Surrogate-model predictions

With ML-estimated r²SCAN+rVV10, we obtain for Fm-3m ZrC(100) on P6222 NbSi2(10-11) an interface separation energy of 2.55 J m⁻².